Cu2InAlTe4 (I-42m, #121) by ML-r2SCAN → RI 3.2
Bi2B3Br3 (I4/mcm, #140) by ML-r2SCAN+rVV10 → hole effective mass along the c axis 0.7 m0